Calculated results with some random noise added

| compound | symmetry | system | theory | remark | result |
|---|---|---|---|---|---|
| 2H-AlN | - | one N atom in an interstitial position next to a single Ga atom replacing Al | approximate HSE06 | - | position of the +1/0 level above the VBM 2.05 eV |
| InGaZnO4 | P2/m | H interstitial next to a vacancy on the Zn sublattice, an ordered alloy | approximate HSE06 | the host may rearrange around v_Zn–H_i(+2); a lower state of v_Zn–H_i(+2) may be missing; the host may rearrange around v_Zn–H_i(+1) | +2/+1 ionization level above the VBM 0.24 eV |
| wurtzite GaN | P63mc | Fe occupying one Ga site adjacent to a vacancy left by a missing Ga atom | approximate HSE06 | - | transition level above valence band (-2/-3) 1.8 eV |
| alpha-Al2O3 | - | complex of La substituting for Al and the O vacancy | approximate HSE06 | - | -1/-2 level, VBM-referenced 8 eV |